Estimated by a model fitted to DFT

* Pm-3m CoAl(100) on I41md NbP(101): ML-estimated r2SCAN+rVV10 work of interfacial separation 5.09 J/m²
* GaBO3(10-11) [R-3c] with a SnSe2(0001) [P-3m1] overlayer: ML-estimated r2SCAN+rVV10 work of interfacial separation 0.29 J/m²
* SrNbO3(101) [Pnma] with an Al(100) [Fm-3m] overlayer: ML-estimated r2SCAN+rVV10 work of interfacial separation 1.94 J/m²
* Pbam Y4C5(110) on Pnma HfSi(001): ML-estimated r2SCAN+rVV10 work of interfacial separation 2.64 J/m²
* CdSiAs2(110) [I-42d] with a ThP(100) [Fm-3m] overlayer: ML-estimated r2SCAN+rVV10 (remark: this method failed a lab check: work of separation) work of interfacial separation 1.19 J/m²
* Fd-3m YIr2(110) on Cmcm YSi(010): ML-estimated r2SCAN+rVV10 work of interfacial separation 3.68 J/m²
* Cu2O(111) [Pn-3m] with a PbF2(110) [Fm-3m] overlayer: ML-estimated r2SCAN+rVV10 work of interfacial separation 0.76 J/m²
* YAg(110) [Pm-3m] with a FePd(101) [P4/mmm] overlayer: ML-estimated r2SCAN+rVV10 work of interfacial separation 3.05 J/m²
* CdTe(100) [F-43m] with a Na2PtO2(010) [Immm] overlayer: ML-estimated r2SCAN+rVV10 work of interfacial separation 0.69 J/m²
* Y-terminated aluminium diboride-structured YB2(11−21)/Au(111) interface: ML-estimated r2SCAN+rVV10 (remark: this method has passed no lab check, and failed one on pairs that react) work of separation (WoS) 2.63 J/m²
* VIr3(100) [Pm-3m] with a Ru5Si3(010) [Pbam] overlayer: ML-estimated r2SCAN+rVV10 work of interfacial separation 5.6 J/m²
* InGaP2(100) [P-4m2] [zincblende (110)] with a TaN(11-20) [P-6m2] overlayer: ML-estimated r2SCAN+rVV10 (remark: this method failed a lab check: work of separation) work of interfacial separation 1.8 J/m²